Within ML-r2SCAN with hybrid band edges, amorphous B0.8Ca0.2O1.4 on GaN (remark: a learned potential made the glass; this method failed a lab check) is found to have an electron barrier of 3.82 eV.
the interface between a-MgS1.09Sc0.27 and 4H-SiC was studied in ML-r2SCAN with hybrid band edges (remark: a learned potential made the glass; this method failed a lab check), where its electron barrier equals 0.21 eV.
the interface between a-Ge0.7Al0.3O1.85 and InGaP2 was studied in ML-r2SCAN with hybrid band edges (remark: a learned potential made the glass; this method failed a lab check), where its electron barrier equals 1.26 eV.
Within ML-r2SCAN with hybrid band edges, the interface between a-Lu0.9Ca0.1O1.45 and GaAs (remark: a learned potential made the glass; this method failed a lab check) is found to have an electron barrier of 1.82 eV.
amorphous Ti0.7Zr0.3O1.22N0.52 on Ge was studied in ML-r2SCAN with hybrid band edges (remark: a learned potential made the glass; this method failed a lab check), where its electron barrier equals 0.84 eV.
the interface between a-Zr0.9La0.1O1.95 and SiGe was studied in ML-r2SCAN with hybrid band edges (remark: a learned potential made the glass; this method failed a lab check), where its electron barrier equals 1.61 eV.
Within ML-r2SCAN with hybrid band edges, the interface between a-Nd0.8Ti0.2O1.6 and GaN (remark: a learned potential made the glass; this method failed a lab check; 4f levels left out) is found to have an electron barrier of 1.57 eV.
Within ML-r2SCAN with hybrid band edges, the interface between a-Sc0.6Be0.4O0.79N0.34 and 4H-SiC (remark: a learned potential made the glass; this method failed a lab check) is found to have an electron barrier of 0.42 eV.
Within ML-r2SCAN with hybrid band edges, the interface between a-Ti0.8Zr0.2O1.71Sb0.19 and 4H-SiC (remark: a learned potential made the glass; this method failed a lab check) is found to have an electron barrier of -0.42 eV.
the interface between a-Ti0.8Si0.2O1.8 and GaN was studied in ML-r2SCAN with hybrid band edges (remark: a learned potential made the glass; this method failed a lab check), where its electron barrier equals 0.99 eV.
the interface between a-Ga0.8Y0.2O1.29N0.14 and AlGaAs2 was studied in ML-r2SCAN with hybrid band edges (remark: a learned potential made the glass; this method failed a lab check), where its electron barrier equals -0.36 eV.
the interface between a-Y0.8Sr0.2O1.2N0.13 and 1L WSe2 was studied in ML-r2SCAN with hybrid band edges (remark: a learned potential made the glass; this method failed a lab check), where its electron barrier equals 2.59 eV.
the interface between a-Al0.9Sn0.1O1.13N0.28 and InGaAs2 was studied in ML-r2SCAN with hybrid band edges (remark: a learned potential made the glass; this method failed a lab check), where its electron barrier equals 1.86 eV.
amorphous Lu0.7Sc0.3O1.5 on monolayer MoSe2 was studied in ML-r2SCAN with hybrid band edges (remark: a learned potential made the glass; this method failed a lab check), where its electron barrier equals 2.80 eV.
Within ML-r2SCAN with hybrid band edges, amorphous Ga0.7Al0.3O1.5 on monolayer MoS2 (remark: a learned potential made the glass; this method failed a lab check) is found to have an electron barrier of 0.63 eV.
amorphous Zr0.9Si0.1O2 on monolayer WSe2 was studied in ML-r2SCAN with hybrid band edges (remark: a learned potential made the glass; this method failed a lab check), where its electron barrier equals 1.08 eV.
the interface between a-BO0.33N0.78 and 1L WS2 was studied in ML-r2SCAN with hybrid band edges (remark: a learned potential made the glass; this method failed a lab check), where its electron barrier equals 2.38 eV.
Within ML-r2SCAN with hybrid band edges, the interface between a-Al0.5In0.5O1.09N0.27 and 4H-SiC (remark: a learned potential made the glass; this method failed a lab check) is found to have an electron barrier of -1.52 eV.
Within ML-r2SCAN with hybrid band edges, amorphous Ti0.8Y0.2O1.9 on Ge (remark: a learned potential made the glass; this method failed a lab check) is found to have an electron barrier of 1.34 eV.
Within ML-r2SCAN with hybrid band edges, amorphous Ca2Nb2O7 on 4H-SiC (remark: a learned potential made the glass; this method failed a lab check) is found to have an electron barrier of -0.25 eV.
Within ML-r2SCAN with hybrid band edges, the interface between a-Al0.7Mg0.3O1.35 and 1L WS2 (remark: a learned potential made the glass; this method failed a lab check) is found to have an electron barrier of 2.28 eV.
Within ML-r2SCAN with hybrid band edges, the interface between a-Be0.8Ta0.2O1.11N0.12 and 1L WS2 (remark: a learned potential made the glass; this method failed a lab check) is found to have an electron barrier of 1.96 eV.
Within ML-r2SCAN with hybrid band edges, the interface between a-Al0.7Si0.3ON0.43 and GaN (remark: a learned potential made the glass; this method failed a lab check) is found to have an electron barrier of 2.58 eV.
Within ML-r2SCAN with hybrid band edges, the interface between a-Nb0.6Si0.4O2.3 and GaN (remark: a learned potential made the glass; this method failed a lab check) is found to have an electron barrier of 1.16 eV.
the interface between a-Ge0.6Y0.4O1.1N0.47 and 4H-SiC was studied in ML-r2SCAN with hybrid band edges (remark: a learned potential made the glass; this method failed a lab check), where its electron barrier equals -0.04 eV.
amorphous Sc0.6Al0.4O1.09N0.27 on Si was studied in ML-r2SCAN with hybrid band edges (remark: a learned potential made the glass; this method failed a lab check), where its electron barrier equals 1.42 eV.
Within ML-r2SCAN with hybrid band edges, the interface between a-N0.8Zr0.2O1.6 and 4H-SiC (remark: a learned potential made the glass; this method failed a lab check) is found to have an electron barrier of 1.22 eV.
the interface between a-Ga0.9Al0.1O2.05 and GaN was studied in ML-r2SCAN with hybrid band edges (remark: a learned potential made the glass; this method failed a lab check), where its electron barrier equals 0.81 eV.
the interface between a-Hf0.7Lu0.3O1.85 and GaN was studied in ML-r2SCAN with hybrid band edges (remark: a learned potential made the glass; this method failed a lab check), where its electron barrier equals 1.81 eV.
Within ML-r2SCAN with hybrid band edges, amorphous Dy2Si2O7 on Si (remark: a learned potential made the glass; this method failed a lab check; 4f levels left out) is found to have an electron barrier of 2.15 eV.
Within ML-r2SCAN with hybrid band edges, the interface between a-Sr0.7Hf0.3O1.3 and Ge (remark: a learned potential made the glass; this method failed a lab check) is found to have an electron barrier of 2.32 eV.
the interface between a-ZnZrO3 and GaN was studied in ML-r2SCAN with hybrid band edges (remark: a learned potential made the glass; this method failed a lab check), where its electron barrier equals 0.98 eV.